Machine-learning estimates, not calculations

Q: What does ML-HSE06 give for a complex of an Al_Hf substitution and Cd substituting for Hf in m-HfO2 (remark: shallow levels aren't counted)?
A: The ε(-1/-3) − E_V is 1.78 eV.